Estimated by a model fitted to DFT

Zr-terminated SrZrO$_3$(010) covered by La(111) by ML-r2SCAN+rVV10 (remark: this method failed a lab check: a work of adhesion's change between two substrates) => work of separation W$_{sep}$ 1.85 J m-2
AcH$_2$(111) covered by Tm(0001) by ML-r2SCAN+rVV10 => work of separation W$_{sep}$ 1.76 J m-2
Pm-3m SrMg(110) on P6/mmm MgB2(10-10) by ML-r2SCAN+rVV10 => work of separation W$_{sep}$ 2.84 J m-2
monoclinic BiVO$_4$(010) covered by fcc Co(100) by ML-r2SCAN+rVV10 (remark: this method failed a lab check: work of separation) => work of separation W$_{sep}$ 1.65 J m-2